Estimates, from a fitted model

The ML-estimated band gap of B2C3O9 (room temperature) is 7.76 eV.
The ML-estimated band gap of Br13N2P3Ti (room temperature) is 1.34 eV.
The ML-estimated band gap of Gd0.4Er1.6Ge2O7 (room temperature) is 5.09 eV.
The ML-estimated band gap of C5GaGe3 (room temperature) is 1.99 eV.
The ML-estimated band gap of Ga0.3In1.7Se3 (room temperature) is 1.63 eV.
The ML-estimated band gap of HgNb2S6 (room temperature) is 1.30 eV.
The ML-estimated band gap of LiHgS3Bi (room temperature) is 1.52 eV.
The ML-estimated band gap of Eu2OI1.9Br0.1 (room temperature) is 1.76 eV.
The ML-estimated band gap of O13Sr4Yb6 (room temperature) is 4.53 eV.
The ML-estimated band gap of As2S4Sm (room temperature) is 2.03 eV.
The ML-estimated band gap of Hg2O4Re (room temperature) is 2.38 eV.
The ML-estimated band gap of ClH2KO5 (room temperature) is 7.91 eV.
The ML-estimated band gap of B11BrCu9O27Pb2 (room temperature) is 2.27 eV.
The ML-estimated band gap of GaGe3Mn3NaO14 (room temperature) is 2.09 eV.
The ML-estimated band gap of BeO0.02S0.98 (room temperature) is 4.24 eV.
The ML-estimated band gap of Te7.41Ga8S7.59 (room temperature) is 1.56 eV.